Estimates, from a fitted model

For each compound: ML-estimated forbidden gap [electronvolts]; ML-estimated electronic permittivity; ML-estimated volume per atom [Å³]
I3CdRb is 3.06, 4.01, 39.9
V0.96Hf0.04Cu3S4 is 1.40, 6.3, 19.54
Mo0.7S2Si0.3 is 1.83, 9.7, 19.14
ordered Al1.5Ga0.5ZnTe4 is 1.94, 7.6, 29.9
Cd0.98In0.02S is 2.47, 5.2, 25.0
Mn0.1972B0.2958Mg2.473O4 is 2.74, 3.24, 10.17
K3In3Sn2S10 is 2.46, 4.50, 27.8
Cd3F3BiS3 is 2.17, 5.9, 18.91
In0.8Al0.2As is 0.84, 10.9, 26.6
BiSe0.8IO0.2 is 1.13, 10.3, 30.9
CoO2NF3 is 3.68, 2.37, 12.49
Sm2LiIO6 is 3.85, 3.99, 13.23
Rb2FeGe3Se8 is 1.82, 5.5, 28.9
Sm10S14O is 2.61, 6.9, 22.2
Zn0.5Hg0.5Te is 0.66, 9.8, 30.6
Rb0.05Cs0.95K2Sb is 1.11, 6.5, 40.1
SrLiBSe3 is 2.87, 4.85, 23.3
NaTaTiO5 is 3.44, 4.08, 12.98
CdTe0.18Se0.82 is 1.51, 6.5, 28.9
Si0.9Ge0.1F4 is 10.42, 1.62, 14.72
Cs0.91Li0.09NbO3 is 3.64, 3.61, 17.68
Cd0.9V0.1Ga2O4 is 3.41, 3.69, 11.42
Mn0.96Ni0.04O is 3.74, 4.84, 10.99
Cu2CdGeS3.3Se0.7 is 1.88, 7.1, 20.4